Machine-learning estimates, not calculations

[estimated HSE06] wurtzite GaN, Zr at a site normally held by Ga paired with S at a site normally held by N at nearest-neighbour distance: binding energy (positive if they attract) (between neutral defects) = -0.73 eV